Fm-3m Co2FeAl(100) on P-1 CaGe2O5(100) was studied in ML-r²SCAN+rVV10 with HSE06 band edges (remark: this method failed a lab check), where its Schottky barrier to the conduction band equals 0.98 eV. SrMg₂Bi₂(0001) covered by Ni₃Sn₄(001) was studied in ML-r²SCAN+rVV10 with HSE06 band edges (remark: this method failed a lab check), where its Schottky barrier to the conduction band equals 0.68 eV. Within ML-r²SCAN+rVV10 with HSE06 band edges, BaFe₆N₈(010) (Imm2) covered by RuAl(111) (remark: this method failed a lab check) is found to have a Schottky barrier to the conduction band of 0.60 eV. Im-3m Na(100) on P-31m SrSb2O6(10-11) was studied in ML-r²SCAN+rVV10 with HSE06 band edges (remark: this method failed a lab check), where its Schottky barrier to the conduction band equals 0.27 eV. Within ML-r²SCAN+rVV10 with HSE06 band edges, RuP₂(101) covered by HfTe₂(0001) (remark: this method failed a lab check) is found to have a Schottky barrier to the conduction band of 0.58 eV. PrNbO₄(110) covered by PdAs₂(100) was studied in ML-r²SCAN+rVV10 with HSE06 band edges (remark: this method failed a lab check; 4f levels left out), where its Schottky barrier to the conduction band equals 3.00 eV. Within ML-r²SCAN+rVV10 with HSE06 band edges, RbNdS₂(101̄4) covered by Sn(100) (remark: this method failed a lab check; 4f levels left out) is found to have a Schottky barrier to the conduction band of 0.99 eV. Within ML-r²SCAN+rVV10 with HSE06 band edges, GaGeTe(0001) covered by Ti₃AlN(110) (remark: this method failed a lab check) is found to have a Schottky barrier to the conduction band of 0.67 eV. Within ML-r²SCAN+rVV10 with HSE06 band edges, LaSF(101) covered by Au(100), lattice match 3 (remark: this method failed a lab check) is found to have a Schottky barrier to the conduction band of 0.32 eV. hexagonal BN(0001) covered by CaAg(010) was studied in ML-r²SCAN+rVV10 with HSE06 band edges (remark: this method failed a lab check), where its Schottky barrier to the conduction band equals 0.75 eV. Cmcm ZrSi2(021) on Pca21 ZrO2(100) was studied in ML-r²SCAN+rVV10 with HSE06 band edges (remark: this method failed a lab check), where its Schottky barrier to the conduction band equals 1.18 eV. Within ML-r²SCAN+rVV10 with HSE06 band edges, BaAl₂O₄(0001) covered by ZrC(100) (remark: this method failed a lab check) is found to have a Schottky barrier to the conduction band of 1.86 eV. Within ML-r²SCAN+rVV10 with HSE06 band edges, Hg₂GeSe₄(001) covered by Ta₂Se(001) (remark: this method failed a lab check) is found to have a Schottky barrier to the conduction band of -0.21 eV. Within ML-r²SCAN+rVV10 with HSE06 band edges, AlSb(110) covered by ScGe(001) (remark: this method failed a lab check) is found to have a Schottky barrier to the conduction band of 0.90 eV. Within ML-r²SCAN+rVV10 with HSE06 band edges, Pm-3m ScAl3(100) on Pa-3 RuS2(100) (remark: this method failed a lab check) is found to have a Schottky barrier to the conduction band of 0.13 eV. Within ML-r²SCAN+rVV10 with HSE06 band edges, R-3c Ti2O3(01-12) on C2/m MgMoO4(110) (remark: this method failed a lab check) is found to have a Schottky barrier to the conduction band of 0.57 eV. TeO₂(100) covered by YSe(100), lattice match 3 was studied in ML-r²SCAN+rVV10 with HSE06 band edges (remark: this method failed a lab check), where its Schottky barrier to the conduction band equals 1.09 eV. CaSc₂O₄(001) covered by ScAs(100) was studied in ML-r²SCAN+rVV10 with HSE06 band edges (remark: this method failed a lab check), where its Schottky barrier to the conduction band equals 1.70 eV. Within ML-r²SCAN+rVV10 with HSE06 band edges, Cmcm CaTi2O4(001) on F-43m InP(110) (remark: this method failed a lab check) is found to have a Schottky barrier to the conduction band of 0.25 eV. Pmmn Ag3Sn(100) on I4/mmm Bi2O2Te(101) was studied in ML-r²SCAN+rVV10 with HSE06 band edges (remark: this method failed a lab check), where its Schottky barrier to the conduction band equals -0.47 eV. P63/mmc Co(0001) on P63mc AlN(10-10) was studied in ML-r²SCAN+rVV10 with HSE06 band edges (remark: this method failed a lab check), where its Schottky barrier to the conduction band equals 2.98 eV. Within ML-r²SCAN+rVV10 with HSE06 band edges, NdOCl(001) covered by SrGa₄(101) (remark: this method failed a lab check; 4f levels left out) is found to have a Schottky barrier to the conduction band of 1.35 eV. cubic ZnS(100) covered by Ni₃Se₂(101̄1), lattice match 2 was studied in ML-r²SCAN+rVV10 with HSE06 band edges (remark: this method failed a lab check), where its Schottky barrier to the conduction band equals 1.90 eV. Within ML-r²SCAN+rVV10 with HSE06 band edges, rhombohedral BaTiO₃(112̄0) covered by HfIr₃(110) (remark: this method failed a lab check) is found to have a Schottky barrier to the conduction band of 0.39 eV. cubic GaN(110) covered by Ti₂GaC(0001) was studied in ML-r²SCAN+rVV10 with HSE06 band edges (remark: this method failed a lab check), where its Schottky barrier to the conduction band equals 0.61 eV. Rh₂O₃(001) covered by HfH₂(112) was studied in ML-r²SCAN+rVV10 with HSE06 band edges (remark: this method failed a lab check), where its Schottky barrier to the conduction band equals 1.11 eV. Within ML-r²SCAN+rVV10 with HSE06 band edges, Fm-3m Ir(100) on Ama2 Sr2GeSe4(010) (remark: this method failed a lab check) is found to have a Schottky barrier to the conduction band of 0.74 eV. Bi₂Se₃(0001) covered by V₂C(110) was studied in ML-r²SCAN+rVV10 with HSE06 band edges (remark: this method failed a lab check), where its Schottky barrier to the conduction band equals -0.54 eV. Sb₂Te₃(0001) covered by HfGe₂(001), lattice match 2 was studied in ML-r²SCAN+rVV10 with HSE06 band edges (remark: this method failed a lab check), where its Schottky barrier to the conduction band equals -0.24 eV. Within ML-r²SCAN+rVV10 with HSE06 band edges, Sn₂S₃(001) covered by monoclinic MoO₂(010) (remark: this method failed a lab check) is found to have a Schottky barrier to the conduction band of 0.79 eV. Within ML-r²SCAN+rVV10 with HSE06 band edges, cubic CdS(110) covered by Ni₂Si(101) (remark: this method failed a lab check) is found to have a Schottky barrier to the conduction band of 0.14 eV. trigonal SiO₂(011̄1) covered by cubic TaN(100) was studied in ML-r²SCAN+rVV10 with HSE06 band edges (remark: this method failed a lab check), where its Schottky barrier to the conduction band equals 2.94 eV.